1. CsTl₂I₃ in I4/mmm, no. 139: ML-HSE06 estimated Eg 3.18 eV